Values estimated by a neural network for known or invented materials

ML ZrSe$_{2}$ on a NbC(100) electrode by ML-r2SCAN+rVV10 → unrelaxed W$_{sep}$ 0.95 J/m^2
ML PdSe$_{2}$ on a Mg(10$\bar{1}$0) electrode by ML-r2SCAN+rVV10 → unrelaxed W$_{sep}$ 2.61 J/m^2